Estimates only: a machine-learned model predicted what each named method would give, and no value below is a calculation or measurement. Some random noise has been added.

ML-r2SCAN predicts the segregation energy per dopant atom for a single vanadium interstitial at the Ni₃Sn₄/Si (100) interface (remark: an idealized interface) to be -2.3 eV.
The pairing energy for neutral pair from neutral constituents (positive means attraction) for the Ni_Si-Fᵢ complex in Si (silicon), according to ML-HSE06, is 1.2 eV.
Modelling an extra nitrogen atom between lattice sites in the interfacial region of PdGe/Si (100) (remark: an idealized interface) with ML-r2SCAN, one finds that the interfacial segregation energy (energy at the preferred interface site, taking the semiconductor interior as zero) is -0.9 eV.
The interfacial segregation energy (energy at the preferred interface site, taking the semiconductor interior as zero) for the Mn_i defect where HfIr₃ meets Si (100) (remark: an idealized interface), according to ML-r2SCAN, is -3.3 eV.
As for an overlayer of AgMg (110) on Mg-terminated MgB₂ (0001) with sulfur at a coverage of 0.58 ML at the buried interface (remark: not checked against measurements), the relaxed work of separation (cost per unit area of detaching the film, with the impurity on the more favourable face) with ML-r2SCAN comes out at 1.5 J m⁻².
For a system consisting of a layer of Pd (001) on a substrate of ZnO (101̄0) with aluminum at 3.6 atoms per nm² sandwiched between them (remark: not checked against measurements), the ML-r2SCAN work of separation (relaxed, with the impurity staying on whichever surface gives the lower energy) is about 2.0 J m⁻².
As for the HfIr₃/Si (100) interface with interstitial tantalum (remark: an idealized interface), the interfacial segregation energy with ML-r2SCAN comes out at -3.6 eV.
In the ML-HSE06 description of the N_C–Nb_i complex in diamond (C), the Eb (neutral defects, isolated defects minus complex) is 5.56 eV.
The ML-HSE06 value of the binding energy (neutral pair from neutral constituents, positive = bound) for the Sn_Hf–Li_Hf center in m-HfO2 is about 0.2 eV.
For a system consisting of Pb (001) on rock salt-type TaN (110) with sulfur at a dose of 1.0e15 cm^-2 between them (remark: this method has passed no lab check, and failed one on pairs that react), the ML-r2SCAN+rVV10 relaxed work of adhesion is 0.9 J m⁻².
Turning to a defect pair in single-layer WS₂ with an added carbon atom on top of the layer next to nitrogen substituting for S, the ML-HSE06 neutral-pair binding energy (positive when the pair is more stable than its separate neutral parts) amounts to 1.7 eV.
In ML-HSE06, the pairing energy for neutral defects (isolated defects minus complex) associated with the zinc–molybdenum complex (Zn_Mo–Mo_i) in molybdenite (moly disulfide) (P6_3/mmc) is about 2.2 eV.
Using ML-r2SCAN, we find that the segregation energy (negative when the best interface site is more stable than a site inside the semiconductor) for a single cobalt interstitial in the interfacial region of Cu/Si (100) (remark: an idealized interface) is about -1.39 eV.
The E_bind (positive means attraction) for neutral pair from neutral constituents that ML-HSE06 assigns to the Cu_i–P_Zr complex in ZrSiO4 (I41/amd, No. 141) is 3.2 eV.
Estimated work of separation (relaxed, with the impurity staying on whichever surface gives the lower energy) for the Cu (001)/W₂C (111) interface with a sheet density of 1.2e15 hydrogen atoms per cm² (remark: this method has passed no lab check, and failed one on pairs that react) (ML-r2SCAN+rVV10): about 2.3 J m⁻².
For the incremental binding energy (separate cluster and interstitial minus the combined complex, all neutral) of interstitial aluminum trapped by the Bi2V cluster in diamond cubic Si, ML-HSE06 yields 4.0 eV.
Based on ML-HSE06, the binding energy for neutral pair from neutral constituents (positive = bound) for a pair made of interstitial Co and a B substitutional on Ge in zincblende SiGe (F4̄3m, an ordered alloy) is estimated at about 1.13 eV.
